cubic Pd (palladium) (Fm-3m), dilute-limit Fe incorporation by ML-r2SCAN => heat of solution from its element -0.81 eV
hexagonal Fe (elemental iron) (P63/mmc), dilute-limit C incorporation by ML-r2SCAN => heat of solution from its element 1.49 eV
body-centered cubic columbium, dilute-limit Y incorporation by ML-r2SCAN => heat of solution from its element 1.49 eV
hexagonal Ta (elemental tantalum) (P63/mmc), dilute-limit In incorporation by ML-r2SCAN => heat of solution from its element 0.00 eV